Estimates from a network trained on simulations for materials that may not exist (not calculations)

Ba2Si5N8 (space group Pnnm), neutral Ba vacancy, Ba-rich / ML-r²SCAN / total magnetic moment change ΔM 0.6 μB
CaSi2As2 (space group P2/m), neutral Ca vacancy, Ca-rich / ML-r2SCAN+rVV10 / total magnetic moment change ΔM 0.0 μB
Li9AlFeSi3 (space group Cm), neutral Al vacancy, Al-rich / ML-r²SCAN / total magnetic moment change ΔM 0.1 μB
Ho9Na2 (space group I41/amd), neutral Ho vacancy, Ho-rich / ML-r²SCAN (remark: 4f moments left out) / total magnetic moment change ΔM 0.7 μB